Machine-learning estimates, not calculations

ordered zinc-blende SiGe, migration of the Cr interstitial, q=0; estimated r²SCAN; migration barrier 0.78 eV
tetragonal strontium titanate, Na_Sr-Cu_i; surrogate HSE (remark: shallow levels aren't counted); transition level ε(+1/0) measured from the VBM 1.81 eV